# Machine-learning estimates for real and hypothetical materials (not simulated directly)

ML-RPBE run on trigonal In2MgRu2 (space group P-3m1, No. 164), (10-10) face finished: ΔE_H (RPBE) = -0.52 eV
ML-r2SCAN meta-GGA run on NdFe2Si2 (space group I4/mmm), (116) surface finished: work function φ = 3.66 eV
ML-r2SCAN meta-GGA run on TiMn6Sn6 (space group P6/mmm) finished: ωp = 3.01 eV
ML-r2SCAN+rVV10 run on monoclinic ClHIRb (space group Cm, No. 8) finished: hole mass = 1.91 m_e